ML estimates for possibly hypothetical materials

| Compound | Space group | System | Theory | Remark | Result |
|---|---|---|---|---|---|
| SrNb2O11P2 | I4/m, #87 | - | ML-DFT (r2SCAN) | - | vibrational free energy (50 K) 84.1 meV/atom |
| CaBa2SbTe4 | P2/m, #10 | - | ML-r²SCAN+rVV10 | - | Debye temperature 190 K |
| Cd0.4375Mg0.5625S0.875Te0.125/Al0.0625Ga0.9375As heterostructure grown on GaAs(110) | - | - | ML-HSE06+SOC | - | predicted second layer's gap 1.36 eV |
| Mn2SnI6 | C2/m, #12 | - | ML-r²SCAN+U+rVV10 | - | hole density of states mass 2.32 m_e |
| Zn2MnAs2 | P-3m1, #164 | - | ML-DFT (r2SCAN) | - | electron mass (in the ab plane) 0.258 m_e |
| YMnInO5 | Cc | at 300 K | ML-r²SCAN+U | - | lattice thermal diffusivity 1.88 mm²/s |
| RhNi6Co3Ti2 | Cmcm, #63 | - | ML-DFT (r2SCAN) | - | volume 11.6 Å³ per atom |
| AgInSiTe4 | I-4 | - | ML-r²SCAN+rVV10 and r²SCAN | - | hole Frohlich coupling 0.43 |
| TiBa5N4F2 | Amm2, #38 | - | ML-DFT (r2SCAN) | - | mean sound speed 2.19 km/s |
| ZnMgS2 | I41/amd, #141 | - | ML-r²SCAN shifted to the HSE06 gap | - | birefringence at long wavelengths 0.0131 |
| Ca4La2Ti3Nb2O18 | R-3m | - | ML-DFT (r2SCAN) | - | electron mass (in the ab plane) 1.14 m_e |
| TiSc3Mg4 | P4/mmm | - | ML-DFT (r2SCAN) | - | interband ε2 (0.75 eV) 35.3 |
| La2Al3AgCd4 | P-4m2 | - | ML-DFT (r2SCAN) | - | reflectance (550 nm) 54.9 % |
| Be3Na18Si8 | R3m, #160 | - | ML-DFT (r2SCAN) | - | distance to the next valence band 0.007 eV |
| CaSiBi2PtS7 | P4/mbm, #127 | - | ML-r²SCAN+rVV10 | - | distance to the next valence band 0.014 eV |
| AlAg4La5 | P4/mmm, #123 | - | ML-DFT (r2SCAN) | - | states at Fermi level 0.77 per eV per atom |
| Ga8FeCo | P4/mmm, #123 | - | ML-DFT (r2SCAN) | - | cohesive energy 3.23 eV/atom |
| BiMgBaI | P-3m1, #164 | at 300 K | ML-r²SCAN+rVV10 | - | tunnelling percent of conductivity 2.6 |
| amorphous Zn49Sn42Zr9 oxide | - | - | ML-r²SCAN+rVV10 | a learned potential made the glass | mean coordination of the cations 5.20 |
| CoBiCa2Se5 | Ccce, #68 | - | ML-r²SCAN+U | - | lead of parallel spins over the best other order -14 meV per magnetic atom |
| HfY5N6 | C2/m, #12 | - | ML-DFT (r2SCAN) | - | reflectance (550 nm) 16.1 % |
| Y10Ga6Fe3Si10Rh3 | P2/m, #10 | - | ML-DFT (r2SCAN) | - | resistivity times mean free path 47.2 ×10⁻¹⁶ Ω m² |
| MgCu2GeSe4 | Pmn21, #31 | - | ML-DFT (r2SCAN) | - | zero point energy 29.5 meV/atom |
| Al7PbTl3S13 | R3c, #161 | - | ML-r²SCAN shifted to the HSE06 gap | - | refractive index at 589 nm (across c) 2.37 |